Predictions of a model fitted to DFT for real and hypothetical materials.

| formula | space group | system | functional | remark | result |
|---|---|---|---|---|---|
| In₀.₅₆₂₅Al₀.₀₆₂₅Ga₀.₃₇₅As/InGaP (18.75% In) heterojunction (substrate: In₀.₃₇₅Al₀.₃₁₂₅Ga₀.₃₁₂₅P(110)) | - | - | ML-HSE06+SOC | this method failed a lab check | valence band offset ΔE_v (positive if lower in In₀.₁₈₇₅Ga₀.₈₁₂₅P) 0.7 eV |
| Co13Cu3 | Immm | - | ML-DFT-r2SCAN | - | estimated E_gap 0.0 eV |
| Sc₁₀Ni₅Ge₈B | #71 | - | ML-DFT-r2SCAN | - | formation enthalpy -0.8 eV atom⁻¹ |
| BH₂₆C₂₀N₃O₈ | #2 | - | ML-G0W0 with spin-orbit coupling | - | estimated E_gap 5.0 eV |
| Fr₃Sn₂Br₇ | #139 | - | ML-r2SCAN+rVV10 | - | formation enthalpy -1.4 eV atom⁻¹ |
| Y₃Si₅/ZnO(0001̄) interface | - | - | ML-DFT-r2SCAN | - | specific interfacial energy -4.4 J/m2 |
| TlAlP₂Se₆ (0001) | #163 | - | ML-DFT-r2SCAN | - | IP 5.5 eV |
| TiMo₃Se₂As₆ | #156 | - | ML-DFT-HSE06 | - | estimated E_gap 0.2 eV |
| amorphous Al82Pb10Si8 oxide | - | - | ML-r2SCAN+rVV10 | a learned potential made the glass | ΔE_f -3.1 eV atom⁻¹ |
| GaAl7N8 | Cm | Si on Ga's site, in the growth that favours it most | ML-r2SCAN with HSE06 band edges | further charges may be stable | E_form (E_F at midgap) -0.3 eV |
| calcium dihydrogen phosphate (CaH₄P₂O₈) | #2 | germanium atom occupying a phosphorus lattice site, in the growth limit that most favours this defect | ML-r2SCAN with HSE06 band edges | further charges may be stable | E_form (E_F at midgap) 1.0 eV |
| CaCN₂(011̄2) (R3̄m)/Ge₂Sb₂Te₅(0001) (P3̄m1) stack, fit 2 | - | - | ML-r2SCAN+rVV10 | this method failed a lab check | ideal work of separation (W_sep) 0.3 J/m2 |